Values estimated by a neural network for real and hypothetical materials (not calculations)

We ran ML-HSE06 hybrid DFT on the (100) surface of LiB2C5N (Amm2) (from the bulk band edges) and found that its ionization potential is 3.14 eV.
We ran ML-r2SCAN+U on a (110) slab of ZrMnRbF7 (#63) (from the bulk band edges) and found that its ionization potential is 6.17 eV.
When the (13-41) surface of InSiS3 (R-3) (from the bulk band edges) is calculated with ML-r2SCAN meta-GGA, the ionization potential is 6.35 eV.
When a (010) slab of MnLiCs2O4 (#11) (from the bulk band edges) is calculated with ML-r2SCAN+U, the ionization potential is 3.83 eV.
When a (100) slab of ScFeBaSeS2 (#63) (from the bulk band edges) is calculated with ML-r2SCAN meta-GGA, the ionization potential is 3.58 eV.
When a (0001) slab of Be4Li5Na5K3As7 (#166) (from the bulk band edges) is calculated with ML-r2SCAN meta-GGA, the ionization potential is 1.96 eV.
When the (001) surface of RbNaPo (P4/nmm) (from the bulk band edges) is calculated with ML-r2SCAN+rVV10, the ionization potential is 3.20 eV.
When a (010) slab of EuGeN2 (#64) (from the bulk band edges) is calculated with ML-HSE06 hybrid DFT, the ionization potential is 2.78 eV.
When the (01-12) surface of NiGeF6 (R-3) (from the bulk band edges) is calculated with ML-HSE06 hybrid DFT, the ionization potential is 10.89 eV.
When a (10-10) slab of Sm2Sr29GeO34 (#150) (from the bulk band edges) is calculated with ML-HSE06 hybrid DFT (remark: 4f levels left out), the ionization potential is 4.26 eV.
When the (131) surface of Hg2Li2B2S5 (Cmcm) (from the bulk band edges) is calculated with ML-HSE06 hybrid DFT, the ionization potential is 6.33 eV.
We ran ML-HSE06 hybrid DFT on the (111) surface of Zn4TeO7 (F-43m) (from the bulk band edges) and found that its ionization potential is 7.49 eV.
We ran ML-r2SCAN+U+rVV10 on a (11-1) slab of Fe3O2F5 (#9) (from the bulk band edges) and found that its ionization potential is 8.57 eV.
When a (121) slab of CaTaO3 (#11) (from the bulk band edges) is calculated with ML-r2SCAN+U, the ionization potential is 3.16 eV.
We ran ML-r2SCAN meta-GGA on a (010) slab of MgCaF4 (#36) (from the bulk band edges) and found that its ionization potential is 9.12 eV.
When a (20-1) slab of URbO3Br (#12) (from the bulk band edges) is calculated with ML-r2SCAN meta-GGA, the ionization potential is 6.82 eV.
We ran ML-HSE06 hybrid DFT on a (101) slab of RuSn15Bi16O56 (#2) (from the bulk band edges) and found that its ionization potential is 5.67 eV.
When the (10-10) surface of LiPdGaF6 (P-31c) (from the bulk band edges) is calculated with ML-HSE06 hybrid DFT, the ionization potential is 9.21 eV.
When a (001) slab of ZrAsI4Cl3 (#2) (from the bulk band edges) is calculated with ML-r2SCAN+rVV10, the ionization potential is 6.57 eV.
When a (100) slab of CuC4O2H4Cl2 (#12) (from the bulk band edges) is calculated with ML-r2SCAN+rVV10, the ionization potential is 6.40 eV.
We ran ML-r2SCAN meta-GGA on a (3-2-12) slab of Sr6YGaFe6O18 (#148) (from the bulk band edges) and found that its ionization potential is 5.42 eV.
When a (010) slab of Cd2BeSe3 (#36) (from the bulk band edges) is calculated with ML-r2SCAN+rVV10, the ionization potential is 6.01 eV.
When a (110) slab of TaNaGa2Te4 (#111) (from the bulk band edges) is calculated with ML-r2SCAN+rVV10, the ionization potential is 4.50 eV.
We ran ML-r2SCAN meta-GGA on a (331) slab of fluorite-type HgF2 (from the bulk band edges) and found that its ionization potential is 7.96 eV.